Estimates, from a fitted model

Example 2.3. SbH15B6Br2 has an ML-estimated volume per atom of 12.5 Å³. Example 2.3. YNaTe2 has an ML-estimated band gap of 2.40 eV. Example 2.3. Yb2Nb2S7 has an ML-estimated highest optical phonon frequency of 387 cm-1. Example 2.3. Sn0.9956Te0.94Se0.06 (space group Fm-3m) has an ML-estimated enthalpy of formation from the elements of -0.30 eV per atom. Example 2.3. SiHg0.83Mn0.17N2 has an ML-estimated Debye temperature of 500 kelvins. Example 2.3. Sr(BiO2)2 has an ML-estimated band gap of 3.24 eV. Example 2.3. tetragonal Zn6Te3Cl2O12 (P4_2/mbc) has an ML-estimated lattice constant a of 11.41 Å. Example 2.3. Ba0.92Mo4Sb12.02Bi0.02 has an ML-estimated lattice thermal conductivity of 0.84 W/(m K).